Estimated by a model fitted to DFT

[estimated HSE06] 4H-SiC, Cr in interstitial configuration in the +2 charge state: migration energy = 3.26 eV